Estimates, from a fitted model

ML-estimated formation enthalpy per atom [eV/atom]
WUO₆: -2.7
Cs₃PaH₆P₃: -0.52
UCsO₃: -3.2
U0.67Se1.2S0.8: -1.3
USrO₃: -3.5
plutonium diselenide (PuSe₂): -1.6
In₃Pu₂Mn: -0.42
ThC₀.₈₄₁₅Ni₀.₁₄₈₅: -0.68
protactinium tetraiodide (PaI₄): -1.1
U₂GeH₄O₁₀: -2.2
KPaF6: -3.8
protactinium pentafluoride (PaF₅) (C2/m): -3.9
NdTh3P5: -1.6
CeO₁₀U₂: -3.0
Pt₂Ni₁₇U₃: -0.29
NiCr₄Pu₃: -0.06
Ga₃Th: -0.54
K₂U: 0.22
RhNp: -0.62
Y₂.₆Th₀.₄Fe₅O₁₂: -2.6
Zn₁₆U₄K₂Se₁₃: -0.9
actinium fluoride (AcF₃): -4.4
Hg₄GaSc₂Th₂: -0.52
Co3Po5: -0.06